Machine-learning estimates, not calculations

SiC (P63mc), In migration by the vacancy mechanism, 4H, on C's site, paired with a vacancy of C, charge -1 by ML-predicted r2SCAN -> activation energy for migration 4.85 eV
Hf0.5Zr0.5O2 in hafnia's polar orthorhombic form, with Hf and Zr in alternate (001) planes, Fe in interstitial configuration carrying total charge 0 by ML-predicted r2SCAN -> migration barrier 1.59 eV
Ga2O3 (C2/m), interstitial W diffusion, β-phase, charge +1 by surrogate r2SCAN -> rate-limiting migration barrier 0.83 eV
WSe2, interstitial Si carrying total charge 0, bulk 2H by ML-r2SCAN -> migration barrier 0.96 eV
Cu2O (Pn-3m), Au in interstitial configuration [+1], cuprite by ML-r2SCAN -> migration barrier 0.48 eV
GaSb, N_i(+1), zinc-blende by estimated r2SCAN -> migration enthalpy 0.75 eV
Y2O3, P_O–V_O complex with charge -1, bixbyite by estimated r2SCAN -> activation energy for migration 2.89 eV
ZnSe, W interstitial, q = +2, zinc-blende by estimated HSE06 -> migration enthalpy 1.28 eV
TaN (P-6m2), Li hopping via vacancies, WC-type, on Ta's site, paired with a vacancy of Ta by ML-r2SCAN -> kinetic barrier to long-range diffusion 2.75 eV
Si3N4 (P63/m), Cr migration by the interstitial mechanism, β-phase, charge +3 by ML-r2SCAN -> migration energy 0.48 eV
ZnO (P63mc), Ti migration by the interstitial mechanism, wurtzite, charge +3 by surrogate r2SCAN -> rate-limiting migration barrier 1.19 eV
Si (Fd-3m), Nb migration by the interstitial mechanism, diamond-cubic, charge +2 by ML-r2SCAN -> activation energy for migration 2.07 eV
GaN (P63mc), migration of interstitial Ge, wurtzite, charge 0 by surrogate r2SCAN -> energy barrier for diffusion (excluding formation) 1.15 eV